Properties predicted by machine learning for materials that may not exist.

At the ML-r²SCAN+SOC level, cubic Cs$_{2}$KBF$_{6}$ (space group Fm$\bar{3}$m) shows a conduction spin splitting coefficient α of 0.0000 eV Å.
At the ML-r²SCAN+SOC level, monoclinic Ca$_{2}$SeF$_{2}$ (space group P2$_{1}$) shows a conduction spin splitting coefficient α of 0.0764 eV Å.
At the ML-r²SCAN+SOC level, monoclinic Cs$_{3}$K$_{3}$Rb$_{2}$Ag$_{4}$P$_{4}$ (space group Pm) shows a conduction spin splitting coefficient α of 0.0921 eV Å.
According to ML-r²SCAN+SOC, BaCa6O(AsO4)4 (space group R-3m) has a conduction spin splitting coefficient α of 0.0000 eV Å.
According to ML-r²SCAN+SOC, triclinic Rb$_{5}$Na$_{2}$Ag$_{2}$Sb$_{2}$P (space group P1) has a conduction spin splitting coefficient α of 0.1119 eV Å.
At the ML-r²SCAN+SOC level, triclinic CsNbH$_{2}$F$_{8}$ (space group P$\bar{1}$) shows a conduction spin splitting coefficient α of 0.0000 eV Å.
According to ML-r²SCAN+SOC, K2MgBr2F2 (space group I4/mmm) has a conduction spin splitting coefficient α of 0.0000 eV Å.
According to ML-r²SCAN+SOC, trigonal Sb$_{2}$Sn(PO$_{4}$)$_{2}$ (space group P$\bar{3}$) has a conduction spin splitting coefficient α of 0.0000 eV Å.
According to ML-r²SCAN+SOC, orthorhombic Rb$_{2}$OSeCl$_{4}$ (space group Cmcm) has a conduction spin splitting coefficient α of 0.0000 eV Å.
According to ML-r²SCAN+SOC, Ba2Ca3MgWO9 (space group I4/m) has a conduction spin splitting coefficient α of 0.0000 eV Å.
At the ML-r²SCAN+SOC level, rhombohedral Na$_{2}$BaCa$_{2}$Sn$_{2}$ intermetallic (space group R$\bar{3}$m) shows a conduction spin splitting coefficient α of 0.0000 eV Å.
According to ML-r²SCAN+SOC, orthorhombic TlAsO$_{2}$(SeO$_{3}$) (space group Pna2$_{1}$) has a conduction spin splitting coefficient α of 0.1251 eV Å.
At the ML-r²SCAN+SOC level, orthorhombic thorium pyrophosphate (space group P2$_{1}$2$_{1}$2$_{1}$) shows a conduction spin splitting coefficient α of 0.1296 eV Å.
According to ML-r²SCAN+SOC, TlTaSe4 (space group C2/c) has a conduction spin splitting coefficient α of 0.0000 eV Å.
At the ML-r²SCAN+SOC level, Cs3AlTe3 (space group C2/m) shows a conduction spin splitting coefficient α of 0.0000 eV Å.
At the ML-r²SCAN+SOC level, monoclinic SrW$_{2}$O$_{4}$(AsO$_{4}$)$_{2}$ (space group C2/m) shows a conduction spin splitting coefficient α of 0.0000 eV Å.
According to ML-r²SCAN+SOC, queitite (Pb$_{4}$Zn$_{2}$Si$_{3}$O$_{11}$(SO$_{4}$)) has a conduction spin splitting coefficient α of 0.2325 eV Å.
According to ML-r²SCAN+SOC, monoclinic SrLaMgTaO$_{6}$ (space group P2$_{1}$) has a conduction spin splitting coefficient α of 0.1173 eV Å.
According to ML-r²SCAN+SOC, hexagonal SrCaO$_{2}$ (strontium calcium oxide) (space group P6$_{3}$/mmc) has a conduction spin splitting coefficient α of 0.0000 eV Å.
According to ML-r²SCAN+SOC, YBi3Pd4O12F4 (space group C2/c) has a conduction spin splitting coefficient α of 0.0000 eV Å.
At the ML-r²SCAN+SOC level, triclinic C$_{17}$H$_{17}$BrClFO$_{3}$ (space group P$\bar{1}$) shows a conduction spin splitting coefficient α of 0.0000 eV Å.
At the ML-r²SCAN+SOC level, triclinic C$_{17}$H$_{13}$IO$_{2}$Se (space group P$\bar{1}$) shows a conduction spin splitting coefficient α of 0.0000 eV Å.
According to ML-r²SCAN+SOC, trigonal Tl$_{2}$Ba$_{2}$Ge$_{2}$O$_{7}$ (space group P$\bar{3}$m1) has a conduction spin splitting coefficient α of 0.0000 eV Å.
At the ML-r²SCAN+SOC level, BaHfTi2Cu2S8 (space group P312) shows a conduction spin splitting coefficient α of 0.0820 eV Å.